According to ML-HSE06, LaIrO3 [P21/m] has an estimated band gap of 2.30 eV.
According to ML-HSE06, Rb2Mn2P12O12·2H2O [P2_1/c] has an estimated band gap of 3.82 eV.
At the ML-HSE06 level, PdRbFr2F6 [I4/mmm] shows an estimated band gap of 2.90 eV.
According to ML-HSE06, HgLa2O4 [P1] has an estimated band gap of 3.52 eV.
According to ML-HSE06, AlSr3O4F [Ibam] has an estimated band gap of 5.60 eV.
At the ML-HSE06 level, V10SiMn6O24F2 [P1] shows an estimated band gap of 1.97 eV.
At the ML-HSE06 level, Mo4InS8 [F-43m] shows an estimated band gap of 0.90 eV.
At the ML-HSE06 level, Mg2CaCs3F9 [P-3m1] shows an estimated band gap of 9.20 eV.
According to ML-HSE06, TlY3Te2 [Immm] has an estimated band gap of 0.00 eV.
According to ML-HSE06, C9H6N2O [P-1] has an estimated band gap of 3.15 eV.
At the ML-HSE06 level, Ga2NP [Pmc2_1] shows an estimated band gap of 2.04 eV.
According to ML-HSE06, HgSnLi2F8 [P2/m] has an estimated band gap of 4.96 eV.
At the ML-HSE06 level, Bi5AgNb2Ti8 [Pmmm] shows an estimated band gap of 0.00 eV.
According to ML-HSE06, AgYTeS [Cmm2] has an estimated band gap of 1.52 eV.
At the ML-HSE06 level, K2BeSnSe4 [I-4] shows an estimated band gap of 2.73 eV.
According to ML-HSE06, Sr2GeAs2 [Cmc21] has an estimated band gap of 0.63 eV.
At the ML-HSE06 level, PtMoCoZr2 [Pm] shows an estimated band gap of 0.00 eV.
At the ML-HSE06 level, Ba2HfSc2SiAg2O10 [P4/nmm] shows an estimated band gap of 3.20 eV.
At the ML-HSE06 level, ZnNd2O4 [C2/m] (remark: 4f levels left out) shows an estimated band gap of 4.37 eV.
At the ML-GW (G0W0 from r2SCAN) level, HgGeS [Pmn2_1] shows an estimated band gap of 1.13 eV.
According to ML-HSE06, Ni3MnTe4 [P-3m1] has an estimated band gap of 0.00 eV.
At the ML-HSE06 level, C12H26Br2N2O2 [P-1] shows an estimated band gap of 6.17 eV.
According to ML-HSE06, MgCe2CaN4 [P2_1/m] has an estimated band gap of 2.13 eV.
At the ML-GW (G0W0 from HSE06) level, In3GaSb4 [I-42m] shows an estimated band gap of 0.45 eV.
According to ML-HSE06, HgNaAuGeS4 [I-4] has an estimated band gap of 1.48 eV.
At the ML-HSE06 level, SO3 [I4_1/a] shows an estimated band gap of 7.54 eV.
According to ML-HSEsol, ZrNa3KS4 [P-43m] has an estimated band gap of 4.28 eV.
At the ML-HSE06 level, V2TiBi2PbSrO12 [I4mm] shows an estimated band gap of 2.98 eV.
According to ML-HSE06, Sn2BaF10 [C2/c] has an estimated band gap of 6.97 eV.
According to ML-HSE06, Au6Mo2Ta [C2/m] has an estimated band gap of 0.00 eV.
According to ML-HSE06, C4HCl2NO2 [P2_1/c] has an estimated band gap of 3.28 eV.
At the ML-HSE06 level, Ni2Hf5K2Na8F30 [P-1] shows an estimated band gap of 1.83 eV.